Surrogate-model predictions

With ML-HSE06, we obtain for Br on S's site next to Nb on W's site in 2H-WS2 (P63/mmc) a binding energy E_b (Fermi energy at mid-gap, energy cost of separating the pair) of 0.63 eV.

With estimated r²SCAN, we obtain for Co diffusing interstitially in hexagonal lanthanum(III) oxide (triply positive) a migration barrier of 1.71 eV.

Calculations on a pair made of As substituting for Si and Ga substituting for Si (As_Si–Ga_Si) in beta-silicon nitride (No. 176) with estimated HSE06 (remark: shallow levels aren't counted) yield a charge-state transition level (0/−2) referenced to the VBM of 4.07 eV.

Calculations on a pair made of As substituting for Zr and Mo substituting for Zr (As_Zr–Mo_Zr) in monoclinic zirconium oxide with estimated HSE06 (remark: shallow levels aren't counted) yield a charge-state transition level (−3/−4) referenced to the VBM of 4.96 eV.

With surrogate HSE06, we obtain for a pair made of Zn substituting for Si and a Na interstitial defect (Zn_Si–Na_i) in alpha-quartz silicon dioxide a binding energy E_b (Zn_Si^{×} + Na_i^{•} -> (Zn_Si–Na_i)^{•}, energy cost of separating the pair) of 0.67 eV.

Calculations on interstitial Cu next to interstitial Li in monoclinic HfO2 (P21/c) with ML-HSE06 (remark: shallow levels aren't counted) yield a charge-state transition level (+2/0) referenced to the VBM of 4.52 eV.

With estimated HSE06, we obtain for a pair made of Se substituting for P and Y substituting for Ga (Se_P–Y_Ga) in zinc blende gallium(III) phosphide a binding energy E_b (neutral pair from neutral constituents, energy cost of separating the pair) of 0.13 eV.

With estimated HSE06, we obtain for a pair made of a vacancy on the Te sublattice and an O interstitial defect (V_Te–O_i) in zinc telluride (No. 216) a binding energy E_b (V_Te^{×} + O_i^{×} -> (V_Te–O_i)^{×}, energy cost of separating the pair) of 1.12 eV.

With ML-r²SCAN, we obtain for Be diffusing interstitially in rutile germanium oxide (doubly positive) a migration barrier of 0.74 eV.

With ML-estimated HSE06, we obtain for a pair made of K substituting for In and Li substituting for In (K_In–Li_In) in bixbyite indium sesquioxide (No. 206) (remark: shallow levels aren't counted) a charge-state transition level (−2/−3) referenced to the VBM of 2.17 eV.

Calculations on a pair made of substitutional P and a Si interstitial (P_Si–Si_i) in diamond cubic silicon with surrogate HSE06 yield a binding energy E_b (neutral pair from neutral constituents, energy cost of separating the pair) of 1.24 eV.

Calculations on a pair made of Mg substituting for Sn and a vacancy on the O sublattice (Mg_Sn–V_O) in rutile stannic oxide with estimated HSE06 yield a binding energy E_b (neutral pair from neutral constituents, energy cost of separating the pair) of 5.06 eV.

With surrogate HSE06, we obtain for a pair made of Cu substituting for Ga and Mg substituting for Ga (Cu_Ga–Mg_Ga) in zinc blende gallium(III) arsenide (No. 216) a binding energy E_b (Cu_Ga^{×} + Mg_Ga′ -> (Cu_Ga–Mg_Ga)′, energy cost of separating the pair) of 0.07 eV.

With estimated HSE06, we obtain for V_Si-mediated Cu_Si diffusion in 3C-silicon carbide (singly positive) a migration barrier of 4.73 eV.

Calculations on a pair made of Ge substituting for Ti and a vacancy on the O sublattice (Ge_Ti–V_O) in rutile titania (No. 136) with ML-HSE06 yield a binding energy E_b (neutral pair from neutral constituents, energy cost of separating the pair) of -0.15 eV.

Calculations on a pair made of Cd substituting for Al and Cl substituting for N (Cd_Al–Cl_N) in 2H-aluminum nitride with ML-predicted HSE06 (remark: shallow levels aren't counted) yield a charge-state transition level (+1/−1) referenced to the VBM of 5.19 eV.